Predictions of a model fitted to DFT for real and hypothetical materials (not calculations).

When Sc6Bi2CO [Fm-3m] is calculated with ML-r2SCAN, the reflectivity (633 nm) is 35.5 %.
When NaCrW2O8 [P-1] is calculated with ML-r²SCAN+U, the largest sphere-integrated spin magnetic moment is 2.34 μ_B.
When La2AuN [Pnma] is calculated with ML-r²SCAN+rVV10, the luminous transmittance of a 10 nm thick film is 58.3 %.
When Cs2NpUH2Br6 [P1] is calculated with ML-r²SCAN+rVV10, the density is 5.20 g/cm^3.